Estimated by a model fitted to DFT

Compound & Symmetry & System & Method & Result \\
\hline
Al2O3 & C2/m & Cr on interstitial sites in charge state +1, θ-phase & estimated r2SCAN & migration barrier 0.43 eV \\
InGaZnO4 & P2/m & Hf on Ga's site next to Zn on Ga's site, an ordered alloy & ML-estimated HSE06 & reaction energy gain for Hf_Ga(+1) + Zn_Ga(0) → Hf_Ga–Zn_Ga(+1) 0.16 eV \\